Formula	Symmetry	Case	Method	Remark	Result
amorphous B64Al18Si18 oxide	-	-	ML-DFT (r2SCAN)	a learned potential made the glass	static relative permittivity 4.0
OsBeGe(133)	Fdd2	-	an ML model of the study of adsorption in HSE06 (starting from r2SCAN+rVV10's structures)	-	H adsorption energy (HSE06) -0.9 eV
Sc4Ga3Si	Pmm2	-	ML-DFT (r2SCAN)	-	modulus of rigidity 58 GPa
Hg₃As₂S₂	R3m	-	ML-r2SCAN+D4	-	B_0 33 GPa
Ba₂PdLa(101̄)	P2₁/m	-	ML-DFT (PBEsol)	-	work function φ 2.3 eV
C18H48Au5	R3	-	ML-r2SCAN+rVV10	-	hole effective mass 6 m_e
GaGe₃N₅(010)	P2₁/c	from the bulk band edges	ML-hybrid DFT (HSE06)	-	ionization energy 6.7 eV
Cu2GaAlS4	I-42m	Cu on Ga's site	ML-r2SCAN with HSE06 band edges	further charges may be stable	acceptor level (0/-) above E_v 0.7 eV
C₄H₈BrN₃O	P1̄	-	ML-r2SCAN+rVV10	-	electron effective mass m* 6 m_e
CaFe₂Se₃	Pm	300 K	ML-r2SCAN+rVV10	-	lattice thermal conductivity κ_pure of isotopically pure material 0.9 W m⁻¹ K⁻¹
ZnAl₅(111)	P4/mmm	-	ML-DFT (r2SCAN)	-	E_ads of H₂O (r2SCAN) -0.5 eV
VB₂ contact to InGaAs₂(001)	-	-	ML-DFT (r2SCAN)	-	γ_int 1.8 J m⁻²
NbGaGe	Fdd2	-	ML-r2SCAN+rVV10	-	modulus of rigidity 103 GPa
CrCu₂₄Sn₇O₃₂	I4̄2m	-	ML-r2SCAN+U	-	predicted bandgap energy 0.0 eV
Hg0.5Zn0.3125Mg0.1875Te/Zn0.3125Cd0.1875Mg0.5Te on In0.625Ga0.375Sb(001)	-	-	ML-HSE06 with spin–orbit coupling	this method failed a lab check	conduction band step from Hg₀.₅Zn₀.₃₁₂₅Mg₀.₁₈₇₅Te to Zn₀.₃₁₂₅Cd₀.₁₈₇₅Mg₀.₅Te 0.9 eV
La₃Pt₉Sn₃Si₂	I4̄2d	-	ML-DFT (r2SCAN)	-	plasma frequency ω_p 2.5 eV